Values estimated by a neural network for known or invented materials:

According to ML-r2SCAN+U, SrLaFeWO$_{6}$ [P1] has a CBM effective mass of 4.2 m0.